Rough figures, taken from calculations and perturbed at random

At the approximate HSE06 level, Sn replacing a Hf atom paired with a Ti atom occupying a Hf site in monoclinic HfO2 shows a pair binding energy at total charge -1 of -0.22 eV. At the approximate HSE06 level, sulfur in place of one nitrogen atom next to a vacant nitrogen site in wurtzite AlN shows a complex binding energy with E_F at the conduction band's bottom of 1.68 eV. At the approximate HSE06 level, Te at a site normally held by Si paired with one O atom in an interstitial position at nearest-neighbour distance in Si-I shows an energy gain upon Te_Si(+1) + O_i(0) → Te_Si–O_i(+1) of -0.2 eV. At the approximate r2SCAN level, mobile interstitial Cl carrying total charge -1 in HfSiO4 (I41/amd) (zircon-type) (remark: In r2SCAN a form with the displaced host atom further from the guest, or the host further rearranged, lies up to 0.6 eV below the lowest compact form) shows a migration enthalpy (along [0 0 1]) of 0.15 eV. According to approximate HSE06, an extra, interstitial O atom in monoclinic ZrO2 has a transition level above valence band (+2/0) of 1.31 eV. According to approximate HSE06, a complex of a vacant silicon site and interstitial hydrogen in 4H-SiC (P63mc) (remark: v_Si–H_i can rearrange into a lower defect; v_Si can rearrange into a lower defect) has a binding energy of the pair in charge state 0 of 3.92 eV. According to approximate HSE06, a complex of boron substituting for gallium and cadmium in place of one gallium atom in wurtzite GaN (P63mc) has a binding energy at E_F = mid-gap of 0.01 eV. At the approximate HSE06 level, Hf on interstitial sites, q = 0 in SiGe (ordered zinc-blende, unpaired electrons: 2) (remark: If the spin changes on the way, to 0 unpaired electrons, the barrier in HSE06 could be as low as 1.75 eV) shows a long-range migration barrier (in all three dimensions) of 2.06 eV. At the approximate r2SCAN level, vacancy-assisted Si on Ti sites (with V_Ti) in charge state -4 in TiO2 (anatase) shows a hopping barrier for long-range diffusion (along [1 0 0]) of 2.6 eV. At the approximate HSE06 level, C on O's site next to F on O's site in Hf0.5Zr0.5O2 in hafnia's polar orthorhombic form, with Hf and Zr in alternate (001) planes (remark: the host may rearrange around C_O–F_O(+5)) shows a (+5/+3) level measured from the valence band maximum of 2.57 eV. According to approximate HSE06, Sb substituting for Ge and the Sb-on-Ge substitution on neighbouring sites in germanium has a reaction energy gain for Sb_Ge(+1) + Sb_Ge(+1) → Sb_Ge–Sb_Ge(+2) of -0.33 eV. At the approximate r²SCAN level, vanadium migration by the interstitial mechanism in Sc2O3 (Ia-3) (bixbyite, charge +2, unpaired electrons: 3) shows a three-dimensional migration energy of 2.96 eV.